We used a machine-learned model to estimate what the named method would give for every value below; these are not calculations or measurements. Some random noise has been added.

For a system consisting of the Ta_i defect at an interface site in the NiSi/Ge(001) stack (remark: an idealized interface), the estimated r2SCAN segregation energy per atom (most stable interface position minus a position inside the semiconductor) is -2.82 eV.
The short answer is that the estimated r2SCAN best-site segregation energy (interface minus semiconductor interior) for an extra S atom between lattice sites at the plane of contact between TaGe2 and Ge(111) (remark: an idealized interface) is -2.6 eV.
The interfacial dopant segregation energy obtained with estimated r2SCAN for Ir2Si on Ge(001) with Se on the Ge sublattice at the interface (remark: an idealized interface) is about -2.0 eV.
The short answer is that the estimated r2SCAN dopant segregation energy for interstitial Pd at the boundary between Ge(001) and a film of Pt2Ge (remark: an idealized interface) is about -1.32 eV.
Estimated dopant segregation energy (positive if the dopant prefers the semiconductor interior to every interface site) for the ZrGe2/Si(001) interface with substitutional Bi on the Si site (remark: an idealized interface) (estimated r2SCAN): -1.09 eV.
When an extra B atom between lattice sites placed at the Ca5Ge3-on-Si(110) interface (remark: an idealized interface) is treated with estimated r2SCAN, the bulk-to-interface segregation energy is -3.5 eV.
The estimated r2SCAN data give the best-site segregation energy (interface minus semiconductor interior) for an interstitial Co atom sitting between the Zr2Ag film and the Si(001) surface (remark: an idealized interface) as -3.0 eV.
The segregation energy per dopant atom for Be on SiGe(001) with an extra Pd atom between lattice sites at the interface (remark: an idealized interface), according to estimated r2SCAN, is -2.0 eV.
In this work, the interfacial segregation energy for Ta at an interstitial site at the buried interface of Y5Ge3-covered Ge(111) (remark: an idealized interface) at the estimated r2SCAN level is about -3.4 eV.
What does estimated r2SCAN give for the interface segregation energy of the SrSi/SiGe(110) heterointerface hosting one C atom in an interstitial position (remark: an idealized interface)? about -1.8 eV.
Question: For a single In atom replacing Si at the interface that Si(001) forms with amorphous Si0.7Ge0.3O2 (remark: an idealized interface; a learned potential made the glass), what is the bulk-to-interface segregation energy in estimated r2SCAN? Answer: -0.6 eV.
